{"compound": "InGa3Al", "space_group": "C2/m", "method": "ML-r2SCAN meta-GGA", "intraband plasma frequency [eV]": 7.2}
{"compound": "MgS0.0625Se0.8125Te0.125–GaP heterointerface, pseudomorphic on ZnSe(001)", "method": "ML-HSE06 + spin-orbit coupling", "remark": "this method failed a lab check", "band offset VBM(first layer) − VBM(second layer) [eV]": -0.9}
{"compound": "Cu2HgGeS4(001)/ZnAl2O4(110) stack, lattice match 3", "method": "ML-r2SCAN+rVV10", "remark": "this method failed a lab check", "work of separation (WoS) [J m⁻²]": 0.7}
{"compound": "NbC", "space_group": "P-6m2", "system": "C and Nb on each other's sites, charge: 0", "method": "ML-r2SCAN meta-GGA", "formation energy of a close antisite pair [eV]": 14.4}